Estimated by a model fitted to DFT

Within ML-r2SCAN, the Fe–vacancy pair moving on the N sublattice in WC-type tantalum nitride (space group P-6m2) is found to have a migration barrier of 4.74 eV.

Within surrogate HSE06, the Si–W complex (Si$_\text{Ga}$–W$_\text{Ga}$) in α-gallium nitride (remark: shallow levels aren't counted) is found to have a (+/0) CTL above the VBM of 3.17 eV.